# Estimates from a network trained on simulations for materials that may not exist

Formula & Space group & Theory & Intraband plasma frequency [eV] \\
\hline
Ca2ZnAl8 & P4/mmm & ML-r2SCAN & 5.54 \\
La6Au5Ge & Pna21 & ML-r2SCAN & 2.18 \\
Sr5Zn2Bi & I4/mcm & ML-r2SCAN & 1.85 \\
Al₄FeIrRu₆ & P312, #149 & ML-r2SCAN & 3.17 \\
Ti₅CoAg₂SnPd₅ & P1, #1 & ML-r2SCAN & 2.01 \\
ScZn₂Pt & Ama2, #40 & ML-r2SCAN & 4.20 \\
Ba₃LaP₄Ir₁₂ & I4mm, #107 & ML-r2SCAN & 2.91 \\
PdAgGa₂ & P4/mmm, #123 & ML-r2SCAN & 7.54 \\
HfV₃B₄ & Pmm2, #25 & ML-r2SCAN & 3.04 \\
HfMgUIn10Rh & C2/m & ML-r2SCAN & 3.39 \\
Sn₃Ir₄Ga₄ & Immm, #71 & ML-r2SCAN & 4.20 \\
KGe₄Nb₁₆Te₁₆ & P4/m, #83 & ML-r2SCAN+rVV10 & 1.54 \\
BaInAgSb₃Pd₆ & R-3m, #166 & ML-r2SCAN & 4.07 \\
TiAuZn₆ & P4/mmm, #123 & ML-r2SCAN & 4.42 \\
Y₁₀ZnBiIr₈ & P4/mmm, #123 & ML-r2SCAN & 3.65 \\
Ca₃Pt₃Sb₈ & C2/m, #12 & ML-r2SCAN & 2.97 \\